Surrogate-model predictions for materials that may not exist (not calculations):

ML-r²SCAN run on orthorhombic Y5Al2 (Ibam) finished: optical reflectivity R at 650 nm = 54.1 %
ML-r²SCAN run on orthorhombic Ti2IrIn (Cmcm) finished: optical reflectivity R at 650 nm = 54.6 %
ML-r²SCAN run on tetragonal La4Sc3Al7Ag6Ge2 (I4/mmm) finished: optical reflectivity R at 650 nm = 54.5 %
ML-r²SCAN run on La2PdPtAu (P21/m) finished: optical reflectivity R at 650 nm = 46.4 %
ML-r²SCAN run on SrPtIn6 (P4/mmm) finished: optical reflectivity R at 650 nm = 58.0 %
ML-r²SCAN run on triclinic Ti2Cu3Si (P-1) finished: optical reflectivity R at 650 nm = 55.9 %
ML-r²SCAN run on Cu2AgPt15Se12 (P4/mmm) finished: optical reflectivity R at 650 nm = 53.0 %
ML-r²SCAN run on monoclinic Ca2Y3Pd2 (C2/m) finished: optical reflectivity R at 650 nm = 59.5 %